| Compound | Space group | Functional | Energy separation between the two highest valence bands [eV] |
|---|---|---|---|
| SrZrCl6 | C2/c, monoclinic | ML-r2SCAN+rVV10 | 0.00 |
| Rb2ZrSc2Ge2Au2Se12 | P-1 | ML-r2SCAN+rVV10 | 0.07 |
| Rb2SrPH | P4/mmm | ML-r2SCAN+rVV10 | 0.01 |
| BaZn7Ge14Pb4Cl52 | P3m1, trigonal | ML-r2SCAN+rVV10 | 0.01 |